Surrogate-model predictions

According to estimated r2SCAN+rVV10, hexagonal MoS2 (0001) on an orthorhombic perovskite YScO3 (100) substrate has an ideal work of separation of 0.43 J/m^2.
According to estimated r2SCAN+rVV10, Pm-3m CoGa(110) on Pbcm CaNb2O4(100) (remark: this method failed a lab check: work of separation) has an ideal work of separation of 1.74 J/m^2.
At the estimated r2SCAN+rVV10 level, Fd-3m LaRh2(100) on Fd-3m LaRu2(100) shows an ideal work of separation of 3.72 J/m^2.
At the estimated r2SCAN+rVV10 level, hexagonal NiAs (10-10) on a monoclinic TaSb2 (001) substrate shows an ideal work of separation of 2.5 J/m^2.
According to estimated r2SCAN+rVV10, NaCl-type HgPo (100) on a cubic BaSnO3 (100) substrate (remark: this method failed a lab check: work of separation) has an ideal work of separation of 0.67 J/m^2.
At the estimated r2SCAN+rVV10 level, hexagonal MoC (11-20) on a tetragonal TaO2 (101) substrate shows an ideal work of separation of 4.07 J/m^2.
At the estimated r2SCAN+rVV10 level, P63/mmc Ta4AlC3(0001) on Cmm2 V2MoO8(010) (remark: this method failed a lab check: work of separation) shows an ideal work of separation of 3.89 J/m^2.
At the estimated r2SCAN+rVV10 level, face-centered cubic Pd (100) on a B3 BeTe (100) substrate (remark: this method failed a lab check: work of separation) shows an ideal work of separation of 2.8 J/m^2.
According to estimated r2SCAN+rVV10, P63/mmc NbSe2(0001) on Im-3m Mo(100) has an ideal work of separation of 2.71 J/m^2.
At the estimated r2SCAN+rVV10 level, P4/mmm FePt(101) on R-3m CaGa2As2(11-20) (remark: this method failed a lab check: work of separation) shows an ideal work of separation of 2.19 J/m^2.
At the estimated r2SCAN+rVV10 level, P63/mmc Zr(10-11) on Pmmn Ag3Sn(001) shows an ideal work of separation of 2.88 J/m^2.
According to estimated r2SCAN+rVV10, orthorhombic Pt2Ge3 (100) on a cubic NbRuSb (110) substrate (remark: this method failed a lab check: work of separation) has an ideal work of separation of 2.9 J/m^2.
At the estimated r2SCAN+rVV10 level, ε-Cu15Si4 (110) on a β-Co (110) substrate shows an ideal work of separation of 4 J/m^2.
According to estimated r2SCAN+rVV10, trigonal Ti2O (0001) on a hexagonal MoN (11-20) substrate has an ideal work of separation of 5.93 J/m^2.
At the estimated r2SCAN+rVV10 level, P-3m1 SiTe2(0001) on Pmc21 ScAlN2(110) [wurtzite (10-10)] (remark: this method failed a lab check: work of separation) shows an ideal work of separation of 0.66 J/m^2.
At the estimated r2SCAN+rVV10 level, cubic LaH2 (110) on a hexagonal TiSe (10-10) substrate shows an ideal work of separation of 0.99 J/m^2.
According to estimated r2SCAN+rVV10, spinel MgSc2S4 (100) on a SiO2 (001) (P4_32_12) substrate has an ideal work of separation of 2.79 J/m^2.
At the estimated r2SCAN+rVV10 level, R-3m PdCoO2(01-12) on Fm-3m Co(110) shows an ideal work of separation of 2.72 J/m^2.
According to estimated r2SCAN+rVV10, cubic BaSnO3 (110) on a tetragonal Bi2OS2 (001) substrate has an ideal work of separation of 0.69 J/m^2.
According to estimated r2SCAN+rVV10, tetragonal Pt3Ge (101) on a cubic Tl2PtCl6 (100) substrate (remark: this method failed a lab check: work of separation) has an ideal work of separation of 0.59 J/m^2.
At the estimated r2SCAN+rVV10 level, a film of Tl (0001) on YOF (0001) (remark: this method failed a lab check: a work of adhesion's change between two substrates) shows an ideal work of separation of 0.37 J/m^2.
According to estimated r2SCAN+rVV10, P63/mmc Nb4AlC3(0001) on R-3m Ba3P2O8(0001) (remark: this method failed a lab check: work of separation) has an ideal work of separation of 0.39 J/m^2.
At the estimated r2SCAN+rVV10 level, hexagonal Ru (10-10) on a monoclinic ZrO2 (110) substrate (remark: this method failed a lab check: work of separation) shows an ideal work of separation of 1.61 J/m^2.
At the estimated r2SCAN+rVV10 level, a film of Zr (0001) on TaSi2 (10−11) (remark: this method has passed no lab check, and failed one on pairs that react) shows an ideal work of separation of 3.84 J/m^2.
According to estimated r2SCAN+rVV10, hexagonal Ti2InN (0001) on a monoclinic TaTe2 (20-1) substrate has an ideal work of separation of 2.04 J/m^2.
At the estimated r2SCAN+rVV10 level, Fm-3m Ag(110) on Pnma BaCu2Se2(100) (remark: this method failed a lab check: work of separation) shows an ideal work of separation of 1.54 J/m^2.
According to estimated r2SCAN+rVV10, cubic TiW (100) [bcc (100)] on an α-W (110) substrate has an ideal work of separation of 4.97 J/m^2.
According to estimated r2SCAN+rVV10, orthorhombic TiGe2 (010) on a cubic KCl (100) substrate (remark: this method failed a lab check: work of separation) has an ideal work of separation of 0.31 J/m^2.
At the estimated r2SCAN+rVV10 level, B1 CdO (100) on a rhombohedral SrNiF6 (11-20) substrate shows an ideal work of separation of 0.91 J/m^2.
At the estimated r2SCAN+rVV10 level, trigonal SrGeTeO6 (11-22) on a rhombohedral RbLaS2 (0001) substrate shows an ideal work of separation of 0.34 J/m^2.
At the estimated r2SCAN+rVV10 level, Pnma Ni2Ge(100) on Cmcm YGe(111) shows an ideal work of separation of 2.46 J/m^2.
According to estimated r2SCAN+rVV10, Pm-3m TbMg(100) on Fm-3m NdS(100) has an ideal work of separation of 1.47 J/m^2.